ML-r²SCAN+U gives Am1 O6 Sr2 U1 (No. 87) a me* of 3.9 mₑ.
ML-r²SCAN predicts that C1 Sc1 (No. 127) has a resistivity ρ at 300 K of 43.0 μΩ·cm.
an ML model of a learned potential predicts that As30Sb19Te27Se24 glass (at.%) has a ρ of 5.19 g/cm³.
ML-r²SCAN+rVV10 with HSE06 band edges predicts that orthorhombic Sr3GeO(010) on cubic Lu2O3(100) has a valence band step from Lu2O3 to Sr3GeO of 4.41 eV.